According to ML-r²SCAN+rVV10, Cs₆In₁₁Br₂₉ (space group No. 2) (evaluated at temperature T = 300 K) has a κ_L (isotopically pure) of 0.240 W/mK.

At the ML-r²SCAN+rVV10 with HSE06 band edges level, rhombohedral Ba₃As₂O₈(0001) covered by C15 LuIr₂(110) (remark: this method failed a lab check) shows a φ_Bn of 0.93 eV.

According to an ML model of a dielectric-dependent hybrid with spin–orbit coupling, PbSnO3/NaSbO3 on NdScO3(001) (remark: this method failed a lab check) has a conduction band offset ΔE_c (positive if lower in the first layer) of -1.40 eV.

At the ML-r2SCAN level, CsNbO3 (space group P21/c) (temperature: 300) shows a direction-averaged phonon thermal conductivity of the isotopically pure crystal at 300 K from the Boltzmann transport equation with r2SCAN of 0.92 W/mK.

According to ML-r2SCAN, a (311̄)-oriented surface of FeTi₆ (space group No. 12) has an E_ads(Cl) from r2SCAN of -3.02 eV.

At the ML-r²SCAN+rVV10 level, CuInAs₂O₄BrF (space group No. 2) shows a m_e* of 1.07 m₀.

According to ML-r²SCAN+rVV10 with HSE06 band edges, trigonal Se(101̄0) covered by fluorite-type PtIn₂(111) (remark: this method failed a lab check) has a φ_Bn of 0.86 eV.

According to ML-DD-RSH-CAM with spin-orbit coupling, SrAgTeF (space group P4/nmm) has an estimated VBM–CBM gap of 2.62 eV.

At the ML-r²SCAN+rVV10 level, C₅H₁₀N₂O₅ (space group No. 15) shows a formation energy from the elements of -0.62 eV/atom.

At the ML-r2SCAN level, RbGd₂CuSe₄ (space group No. 63) shows a G-modulus of 27.3 GPa.

According to ML-r²SCAN+U, ZnMnMo₄O₈ (space group No. 216) (remark: without LO-TO splitting) has a highest Γ-point phonon frequency of 643 1/cm.

At the ML-r²SCAN with HSE06's shift level, amorphous Si57Se43 (remark: a learned potential made the glass; this method failed a lab check) shows an estimated optical band gap (Tauc) of 1.81 eV.